Approximate values: calculated results with some random noise added.

When the Ti<sub>3</sub>Hf/amorphous alumina interface (remark: a learned potential made the glass) is treated with approximate r²SCAN, the unrelaxed work of separation is about 3.8 J/m².
Based on approximate r²SCAN, the unrelaxed work of separation for crystalline Ru3Ti on amorphous HfO2 with 7 O/nm² between them (remark: a learned potential made the glass) is estimated at 2.2 J/m².
Approximate r²SCAN+rVV10 with HSE06 band edges puts the conduction offset (film less substrate) for a trigonal strontium metaantimonate (10-12)/cubic silicon (100) heterostructure at -0.51 eV.
[approximate r²SCAN with HSE06 band edges] The electron barrier for diamond (100) covered by CaPb<sub>3</sub> (remark: this method failed its lab check) is about 4.62 eV.
Note on a vertical germanium diiodide/palladium disulfide heterostructure of monolayers: electron barrier from the lower sheet into the upper with approximate r²SCAN+rVV10 with HSE06 band edges is 0.36 eV.
Applied to a Ge substitutional on Al neighboring a Hf substitutional on Al in α-aluminum oxide (remark: some electrons of Ge_Al–Hf_Al(-4) may be the host's own; Ge_Al–Hf_Al(-4) may not be converged; the host may rearrange around Ge_Al–Hf_Al(-4)), approximate r²SCAN gives the transition level above valence band (-2/-4) as about 7.19 eV.
For Ca migration by the interstitial mechanism in HfO2 (Pca21, polar orthorhombic, charge +2) (remark: r2SCAN's barrier changed by +0.47 eV from the smaller supercell to the larger, so it may not be converged in the cell's size), the upper bound on the migration barrier (within the (0 1 0) plane) at the approximate r²SCAN level of theory is about 1.8 eV.
For reference, the approximate r²SCAN+rVV10 work of separation for a γ-Ni (111)/hexagonal tantalum disilicide (0001) junction is about 5.14 J/m².
